Estimates, from a fitted model

For each compound: ML-estimated energy gap [eV]; ML-estimated highest phonon frequency [THz]; ML-estimated atomic volume [Å³/atom]; ML-estimated shear modulus [GPa]
Mo0.91Ta0.09S2: 1.69 14.0 17.69 39
Cu2Zn0.34Mg0.66SnS4: 1.51 11.6 20.4 26
MgHgSe2 (Pmc21): 1.58 8.66 27.0 15
CsSmCuTe3: 1.00 5.24 34.0 14
K1.5Ag0.5S: 2.51 8.49 31.6 9
Sr3Ho2As4S16: 2.32 13.4 24.1 18
Ce3AgGeTe7: 0.99 6.17 30.6 23
Er2Be2S5: 2.88 16.7 18.64 41
C0.25Si0.75: 1.13 22.2 14.34 100
CsBaP0.8As0.2S4: 3.50 17.4 29.5 10
CaZr0.96V0.04N2: 1.84 19.2 13.22 120
Cd0.29Hg0.71Te: 0.18 4.57 33.8 15
BaNd2Zn2P2O3: 1.77 14.3 18.10 52
AsSbSr3 (Pm-3m, #221): 1.19 4.92 34.5 25
KLaSiO4 (P4/nmm, #129): 6.85 27.8 14.46 43
K2Y(AgS2)2: 2.53 9.76 24.4 19
Zn1.8Sr0.2GeSe4: 2.19 8.75 24.8 21
Ba2MoPbO6: 2.34 23.8 16.09 34
CsLuZnS3: 3.34 10.4 26.2 20
K2BaSiS4: 4.23 16.5 27.1 13
Ga1.92Sb0.08Se0.3: 0.91 7.47 21.6 29
Rb2CoBr2Cl2: 3.35 8.54 31.5 7.7
Rb2Ga2GeS6 (Cc, #9): 3.24 13.6 26.4 13
Ge5.97Pb0.03S5Cl2: 1.81 11.0 23.0 15
Cs3.25K0.75PbCl6: 4.18 6.14 36.6 6.8
CsAlS2: 4.70 15.6 29.9 10
PtS0.9Se0.1: 0.99 13.6 18.31 38
FeInSe3O9: 2.83 26.4 14.14 25
K0.9Ag0.1LiTe (P4/nmm, #129): 2.74 10.0 29.5 13
Y2Sn2S7: 1.64 10.8 22.1 32
Cs3SBr0.9I0.1: 3.60 5.22 42.3 7.1
VSbSF9: 2.98 26.2 15.64 8.0